Within ML-r²SCAN, amorphous SiO<sub>2</sub>/HfO<sub>2</sub> with a mixed-oxide dipole layer (75% B, 25% Dy) (remark: a learned potential made the glass; this method failed a lab check; the HfO2 is largely crystalline) is found to have a threshold voltage shift of -0.23 V.

Within ML-r2SCAN+rVV10 with HSE06 band edges, a N<sub>Se</sub> center in monoclinic Ba<sub>3</sub>P<sub>2</sub>Se<sub>8</sub> [No. 14] (remark: further charges may be stable) is found to have a (-/0) charge transition level above the VBM of 0.6 eV.

Within an ML model of a learned potential, a-GeSbSe (atomic ratio Ge:Sb:Se = 30:12:58) is found to have a dens. of 4.6 g/cm^3.

Within ML-r2SCAN on a learned potential's paths, Ga<sub>i</sub> diffusion in tetragonal Sc<sub>2</sub>NiGa<sub>8</sub> [No. 123] (path: the easiest) is found to have a diffusion energy barrier of 0.3 eV.

Br on S's site in BaNiS2 [Cmcm] was studied in ML-HSE (remark: further charges may be stable), where its (-/0) charge transition level above the VBM equals 1.4 eV.

monoclinic Ba<sub>2</sub>YPuO<sub>6</sub> [No. 12] was studied in ML-r²SCAN (remark: without LO-TO splitting), where its highest-frequency Γ mode without LO–TO splitting equals 713 cm⁻¹.

Within ML-r²SCAN, triclinic Y<sub>11</sub>AuF<sub>36</sub>(1-10) surface [No. 1] is found to have a VBM depth below vacuum of 8.3 eV.

Within ML-r2SCAN with HSE06's shift, a-GeTeS (atomic ratio Ge:Te:S = 22:62:16) (remark: a learned potential made the glass; this method failed a lab check) is found to have an estimated Tauc gap of 0.7 eV.

Within ML-HSE06 with spin-orbit coupling where it matters, averaged at 300 K, over all directions, rhombohedral InSiS<sub>3</sub> [No. 148] is found to have an average hole effective mass (HSE06) of 1.2 mₑ.

Within ML-r2SCAN+rVV10, the Re(0001)–AlPO<sub>4</sub>(10−12) interface (remark: this method failed a lab check) is found to have a work of interfacial separation per unit area of 1.0 J/m².

Within ML-r²SCAN, trigonal Li<sub>3</sub>Al<sub>2</sub>TlS<sub>6</sub> [No. 156] is found to have a high-frequency relative permittivity of 5.4.

Within ML-r2SCAN, quasi-harmonic to first order, tetragonal Sc<sub>2</sub>ZrN<sub>3</sub> [No. 139] is found to have a mean linear thermal expansion coefficient at 300 K from r2SCAN of 7 ×10⁻⁶ K⁻¹.

Within ML-r²SCAN, La<sub>2</sub>Sn<sub>5</sub>/F-terminated diamond(100) is found to have an interfacial energy γ of -3.4 J/m².

cubic Cs<sub>4</sub>EuF<sub>12</sub>(100) surface [No. 221] (from the bulk band edges) was studied in ML-r²SCAN, where its VBM depth below vacuum equals 7.3 eV.

a-Ge<sub>24.6</sub>Mg<sub>5.8</sub>Sc<sub>5.8</sub>O<sub>63.8</sub> was studied in ML-HSE (remark: a learned potential made the glass), where its estimated E<sub>g</sub> (with band tails) equals 4.7 eV.

monoclinic Cs<sub>2</sub>Mg<sub>3</sub>SnP<sub>4</sub>(210) surface [No. 8] (from the bulk band edges) was studied in ML-r2SCAN+rVV10, where its VBM depth below vacuum equals 3.6 eV.

Within ML-r²SCAN, rhombohedral Sr<sub>4</sub>PbO<sub>6</sub> [No. 167] is found to have an effective mass of holes of 4 mₑ.

Within ML-r2SCAN+U, orthorhombic La<sub>3</sub>CoGa<sub>2</sub>O<sub>9</sub>(120) surface [No. 33] is found to have a surface energy of 1.4 J/m².

Within ML-DD-RSH-CAM, a V<sub>K</sub> center in monoclinic KHfSe<sub>2</sub>F [No. 8] (remark: further charges may be stable) is found to have a (-/0) charge transition level above the VBM of 0.4 eV.

Within ML-r²SCAN, ZrNi/AlSb(110) is found to have an interfacial energy γ of 0.3 J/m².

amorphous Si0.6Mg0.4O1.6 on monolayer MoS2 was studied in ML-r2SCAN with hybrid band edges (remark: a learned potential made the glass; this method failed a lab check), where its conduction-band edge of Si<sub>0.6</sub>Mg<sub>0.4</sub>O<sub>1.6</sub> above that of MoS<sub>2</sub> equals 2.9 eV.

orthorhombic TaGaSb<sub>6</sub>Pd<sub>16</sub> [No. 31] was studied in ML-r²SCAN, where its bulk elastic modulus equals 143 GPa.

monoclinic Sr<sub>2</sub>Bi<sub>2</sub>O<sub>2</sub>Te<sub>3</sub> [No. 12] was studied in ML-r2SCAN+rVV10, where its effective mass of holes equals 0.31 mₑ.

Within ML-r2SCAN+rVV10, 1L-SnO supported on Nb<sub>2</sub>CS<sub>2</sub> is found to have an unrelaxed interfacial cleavage energy of 0.3 J/m².

Fm-3m Rh(110) on F-43m ZnSe(110) was studied in ML-r2SCAN+rVV10 with HSE06 band edges (remark: this method failed a lab check), where its Φ<sub>Bn</sub> equals 0.9 eV.

Within ML-r²SCAN, YS/Cd<sub>2</sub>SeTe(001) is found to have an interfacial energy γ of -0.5 J/m².

Within ML-r²SCAN, Mg3Ag2Al2 [Immm] is found to have a shear modulus μ of 28 GPa.

Within ML-r2SCAN+rVV10, tetragonal ZnAl<sub>2</sub>SiSe<sub>6</sub> [No. 81] is found to have an estimated energy gap of 2.6 eV.

Within ML-r²SCAN, Ra2Zn2As2O [C2/m] (remark: without LO-TO splitting) is found to have a highest-frequency Γ mode without LO–TO splitting of 399 cm⁻¹.

monoclinic CsEr<sub>10</sub>CoSi<sub>7</sub> [No. 8] was studied in ML-r²SCAN, where its room-temperature resistivity equals 173 μΩ cm.

Within ML-r²SCAN, orthorhombic Cu<sub>3</sub>MoO<sub>3</sub>(100) surface [No. 51] is found to have a work function of 4.8 eV.

hexagonal LiSnSb [No. 186] was studied in ML-HSE, where its formation energy per atom equals -0.3 eV atom⁻¹.